ML-r²SCAN+rVV10 predicts that amorphous Si57Ti21Hf12Te10 oxide (remark: a learned potential made the glass) has a Young's modulus of 69 GPa.

ML-r²SCAN+rVV10 gives GaTeSe glass (atomic ratio Ga:Te:Se = 11:72:17) (remark: a learned potential made the glass) a Young's modulus of 20.3 GPa.

ML-r²SCAN+rVV10 predicts that amorphous Fe87Ge13 oxide (remark: a learned potential made the glass) has a Young's modulus of 95 GPa.

ML-r²SCAN+rVV10 predicts that Bi–Al–Si–O glass (33.5 at.% Bi, 3.2 at.% Al, 2.8 at.% Si and 60.6 at.% O) (remark: a learned potential made the glass) has a Young's modulus of 45.8 GPa.

ML-r²SCAN+rVV10 gives GeSbTe glass (atomic ratio Ge:Sb:Te = 9:37:54) (remark: a learned potential made the glass) a Young's modulus of 21.5 GPa.

ML-r²SCAN+rVV10 predicts that a-N$_{49}$Si$_{30}$C$_{21}$ (2.176 g/cc) (remark: a learned potential made the glass) has a Young's modulus of 155 GPa.

ML-r²SCAN+rVV10 gives Si–Sr–B–O–N glass (24 at.% Si, 9.8 at.% Sr, 6.9 at.% B, 41.5 at.% O and 17.8 at.% N) (remark: a learned potential made the glass) a Young's modulus of 78 GPa.

ML-r²SCAN+rVV10 predicts that GeSbTeS glass (atomic ratio Ge:Sb:Te:S = 4:15:62:19) (remark: a learned potential made the glass) has a Young's modulus of 19.7 GPa.